ML-r2SCAN with hybrid band edges predicts that an amorphous B₀.₆Si₀.₄O₁.₀₃N₀.₄₄/MoS₂ monolayer gate stack (remark: a learned potential made the glass; this method failed a lab check) has a ΔEc (barrier for electrons) of 3.10 eV.
ML-r2SCAN with hybrid band edges gives an amorphous BN₀.₂₇O₁.₀₉/MoS₂ monolayer gate stack (remark: a learned potential made the glass; this method failed a lab check) a ΔEc (barrier for electrons) of 3.33 eV.
ML-r2SCAN with hybrid band edges predicts that an amorphous Y₀.₆B₀.₄O₁.₂₉N₀.₁₄/GaSb gate stack (remark: a learned potential made the glass; this method failed a lab check) has a ΔEc (barrier for electrons) of 2.57 eV.
ML-r2SCAN with hybrid band edges gives an amorphous HfGeO₄/Si gate stack (remark: a learned potential made the glass; this method failed a lab check) a ΔEc (barrier for electrons) of 1.07 eV.
ML-r2SCAN with hybrid band edges gives an amorphous Ta₀.₈Y₀.₂O₂.₃/Si gate stack (remark: a learned potential made the glass; this method failed a lab check) a ΔEc (barrier for electrons) of 0.79 eV.
ML-r2SCAN with hybrid band edges gives an amorphous Al₀.₇Hf₀.₃O₁.₂N₀.₃/InGaAs₂ gate stack (remark: a learned potential made the glass; this method failed a lab check) a ΔEc (barrier for electrons) of 2.74 eV.
ML-r2SCAN with hybrid band edges predicts that an amorphous Ga₀.₈Si₀.₂O₁.₁₆N₀.₂₉/3C-SiC gate stack (remark: a learned potential made the glass; this method failed a lab check) has a ΔEc (barrier for electrons) of 0.44 eV.
ML-r2SCAN with hybrid band edges gives an amorphous Sc₀.₆La₀.₄O₁.₅/SiGe gate stack (remark: a learned potential made the glass; this method failed a lab check) a ΔEc (barrier for electrons) of 2.20 eV.
ML-r2SCAN with hybrid band edges gives an amorphous Hf₀.₈Zn₀.₂O₁.₈/GaN gate stack (remark: a learned potential made the glass; this method failed a lab check) a ΔEc (barrier for electrons) of 1.67 eV.
ML-r2SCAN with hybrid band edges predicts that an amorphous Nb₀.₉Zr₀.₁O₂.₄₅/GaN gate stack (remark: a learned potential made the glass; this method failed a lab check) has a ΔEc (barrier for electrons) of 0.80 eV.
ML-r2SCAN with hybrid band edges predicts that an amorphous Hf₀.₇Nb₀.₃O₂.₁₅/MoSe₂ monolayer gate stack (remark: a learned potential made the glass; this method failed a lab check) has a ΔEc (barrier for electrons) of 0.90 eV.
ML-r2SCAN with hybrid band edges gives an amorphous Sn₀.₃Hf₀.₇O₂/GaN gate stack (remark: a learned potential made the glass; this method failed a lab check) a ΔEc (barrier for electrons) of 0.61 eV.
ML-r2SCAN with hybrid band edges gives an amorphous Ta₀.₇B₀.₃O₁.₅/4H-SiC gate stack (remark: a learned potential made the glass; this method failed a lab check) a ΔEc (barrier for electrons) of 0.40 eV.
ML-r2SCAN with hybrid band edges predicts that an amorphous Hf₀.₅Ti₀.₅O₁.₂₂N₀.₅₂/4H-SiC gate stack (remark: a learned potential made the glass; this method failed a lab check) has a ΔEc (barrier for electrons) of -0.59 eV.
ML-r2SCAN with hybrid band edges predicts that an amorphous Al₀.₉Mg₀.₁O₁.₄₅/InGaAs₂ gate stack (remark: a learned potential made the glass; this method failed a lab check) has a ΔEc (barrier for electrons) of 2.99 eV.
ML-r2SCAN with hybrid band edges predicts that an amorphous Pr₀.₈Be₀.₂O₀.₈₅N₀.₃₇/MoS₂ monolayer gate stack (remark: a learned potential made the glass; this method failed a lab check; 4f levels left out) has a ΔEc (barrier for electrons) of 2.37 eV.